Estimates for ideal, clean interfaces

crystal; method; remark; result
Nb3Se4(11-20) (P63/m) deposited on ruthenium dioxide (101) (P42/mnm); surrogate r2SCAN+rVV10; -; separation work 1.03 J m-2
strontium bismuth tantalate (100) (Cmc21) deposited on bismuth metasilicate (100) (Cmc21); surrogate r2SCAN+rVV10; -; separation work 2.79 J m-2
thorium monoselenide (100) (Fm-3m) deposited on aluminum(100) (Fm-3m); surrogate r2SCAN+rVV10; -; separation work 1.43 J m-2
niobium(100) (Im-3m) deposited on RbDyS2(10-11) (R-3m); surrogate r2SCAN+rVV10; this method failed a lab check: work of separation; separation work 1.52 J m-2
Nb6C5(11-1) (C2/m) deposited on 4H silicon carbide (10-10); surrogate r2SCAN+rVV10; this method failed a lab check: work of separation; separation work 3.57 J m-2
lutetium niobate (22-1) (C2/c) deposited on KPrS2(0001) (R-3m); surrogate r2SCAN+rVV10; -; separation work 0.4 J m-2
MgCu2(111) (Fd-3m) deposited on CaMg2Bi2(10-11) (P-3m1); surrogate r2SCAN+rVV10; this method failed a lab check: work of separation; separation work 1.38 J m-2
Cmcm YGe(111) on I4/mmm TiH2(112); surrogate r2SCAN+rVV10; -; separation work 1.69 J m-2
copper(111) (Fm-3m) deposited on lithium bromide (100) (Fm-3m); surrogate r2SCAN+rVV10; this method failed a lab check: work of separation; separation work 0.42 J m-2
P-62m Pt2Ge(10-10) on Cmcm La3TaO7(100); surrogate r2SCAN+rVV10; this method failed a lab check: work of separation; separation work 0.94 J m-2
palladium(100) (Fm-3m) deposited on ruthenium ditelluride (100) (Pa-3); surrogate r2SCAN+rVV10; this method failed a lab check: work of separation; separation work 2.45 J m-2
LiPb(11-20) (R-3m) deposited on NdPdBi(110) (F-43m); surrogate r2SCAN+rVV10; this method failed a lab check: work of separation; separation work 1.29 J m-2
silver(100) (Fm-3m) deposited on ruthenium diarsenide (101) (Pnnm); surrogate r2SCAN+rVV10; this method failed a lab check: work of separation; separation work 1.87 J m-2
platinum ditelluride (0001) (P-3m1) deposited on strontium dialuminate (100) (C2/c); surrogate r2SCAN+rVV10; this method failed a lab check: work of separation; separation work 0.37 J m-2
YCu5(0001) (P6/mmm) deposited on cobalt(111) (Fm-3m); surrogate r2SCAN+rVV10; -; separation work 3.68 J m-2
Pnma NiGe(101) on Pnnm Pd2B(010); surrogate r2SCAN+rVV10; -; separation work 2.86 J m-2
Cmcm NiB(010) on P6/mmm YSi2(10-11); surrogate r2SCAN+rVV10; -; separation work 2.07 J m-2
cobalt disilicide (111) (Fm-3m) deposited on NbRh3(110) (Pm-3m); surrogate r2SCAN+rVV10; -; separation work 4.29 J m-2
Pm-3m YB6(110) on P63/mmc RhTe(10-10); surrogate r2SCAN+rVV10; -; separation work 1.78 J m-2
scheelite-structured YLF(101)–zirconium(0001) interface; surrogate r2SCAN+rVV10; this method failed a lab check: a work of adhesion's change between two substrates; ideal work of separation (W_sep) 0.86 J m-2
Sr2ZnN2(001) (I4/mmm) deposited on gallium selenide (0001) (P-6m2); surrogate r2SCAN+rVV10; -; separation work 0.45 J m-2
Zr5Te4(110) (I4/m) deposited on magnesium telluride (11-20) (P63mc); surrogate r2SCAN+rVV10; this method failed a lab check: work of separation; separation work 0.37 J m-2
silicon(100) (Fd-3m) deposited on lead metaantimonate (10-12) (P-31m); surrogate r2SCAN+rVV10; -; separation work 2.54 J m-2
LuRh2(111) (Fd-3m) deposited on TmTl(100) (Pm-3m); surrogate r2SCAN+rVV10; -; separation work 3.87 J m-2